Calculated results with some random noise added

compound & space group & case & functional & remark & result \\
\hline
zinc-blende AlAs & - & Co in interstitial configuration, q = +1, unpaired electrons: 2 & approximate r2SCAN & - & kinetic barrier to long-range diffusion (in all three dimensions) 0.83 eV \\
ZnSe & - & Br in interstitial configuration carrying total charge +1, zinc-blende & approximate r2SCAN & - & long-range migration barrier (in all three dimensions) 0.53 eV \\
fcc Au & - & O atom at an interstitial site & approximate r2SCAN & - & hopping barrier for long-range diffusion (in all three dimensions) 0.91 eV \\
SnO2 & P42/mnm & Mg migration by the vacancy mechanism, rutile, on Sn's site, paired with a vacancy of Sn, charge -6 & approximate r2SCAN & r2SCAN's barrier changed by -0.51 eV from the smaller supercell to the larger, so it may not be converged in the cell's size; The guest and the vacancy have formal charges of one sign, so they may repel, and be kept together only by the definition; In r2SCAN a form with the empty site further from the guest, or the host further rearranged, lies up to 1.0 eV below the lowest compact form; In r2SCAN, at the lowest form, a mostly filled level lies 0.35 eV above the host's conduction edge, so with that method's gap the defect may not hold this charge there & migration energy (in all three dimensions) 1.59 eV \\
ZnO & P63mc & Hf migration by the interstitial mechanism, wurtzite, charge +4 & approximate r2SCAN & - & long-range migration barrier (within the (0 0 1) plane) 1.72 eV \\
hafnon, HfSiO4 & - & P(i) in the +5 charge state & approximate HSE06 & r2SCAN's barrier changed by -0.31 eV from the smaller supercell to the larger, so it may not be converged in the cell's size; In r2SCAN a form with the displaced host atom further from the guest, or the host further rearranged, lies up to 0.6 eV below the lowest compact form & activation energy for migration (along [0 0 1]) 1.21 eV \\
α-quartz SiO2 & - & C on the O site paired with a O vacancy carrying total charge -2 & approximate r2SCAN & The r2SCAN search in the smaller supercell gave a path whose top lies 0.4 eV above this path's highest saddle in that same cell; In r2SCAN a form with the empty site further from the guest, or the host further rearranged, lies up to 0.8 eV below the lowest compact form; The r2SCAN search in 72 sites also met a path whose top is at only about 4.2 eV; The lowest form's or the saddle's largest moves, in the smaller cell and then in HSE06, add up to over 0.8 Å, so HSE06's value is less sure & rate-limiting migration barrier (along [0 0 1]) 4.77 eV \\
SiC & - & Ti interstitial in charge state +2, 4H, unpaired electrons: 2 & approximate HSE06 & - & long-range migration barrier (within the (0 0 1) plane) 3.25 eV \\
TaN & - & substitutional F on the N sublattice diffusing with a N vacancy, WC-type & approximate r2SCAN & - & migration barrier (within the (0 0 1) plane) 3.53 eV \\
SrTiO3 & I4/mcm & N(i) with charge -1, tetragonal & approximate HSE06 & - & energy barrier for diffusion (excluding formation) (in all three dimensions) 1.51 eV \\
GaN & - & -4 state of Be_Ga–V_Ga pair, wurtzite & approximate HSE06 & The guest and the vacancy have formal charges of one sign, so they may repel, and be kept together only by the definition & kinetic barrier to long-range diffusion (within the (0 0 1) plane) 1.83 eV \\
SiGe, ordered as zinc blende (the real alloy is random) & - & Cu interstitial [0], unpaired electrons: 1 & approximate r2SCAN & At the lowest form or the saddle a carrier is only weakly bound, and spreads over much of the supercell; The lowest form's or the saddle's largest moves, in the smaller cell and then in HSE06, add up to over 0.8 Å, so HSE06's value is less sure & migration energy (in all three dimensions) 0.39 eV \\
Ta & - & Nb_Ta–V_Ta pair, bcc & approximate r2SCAN & - & diffusion barrier (in all three dimensions) 0.51 eV \\
HfO2 & Pca21 & mobile interstitial N in the -3 charge state, polar orthorhombic & approximate r2SCAN & r2SCAN's barrier changed by -0.35 eV from the smaller supercell to the larger, so it may not be converged in the cell's size & hopping barrier for long-range diffusion (along [0 0 1]) 0.97 eV \\
Al2O3 & C2/m & interstitial indium diffusion, θ-phase, charge +1 & approximate r2SCAN & - & migration barrier (along [0 1 0]) 0.86 eV \\
Pt & Fm-3m & In migration by the vacancy mechanism, fcc, on Pt's site, paired with a vacancy of Pt & approximate r2SCAN & - & energy barrier for diffusion (excluding formation) (in all three dimensions) 0.78 eV \\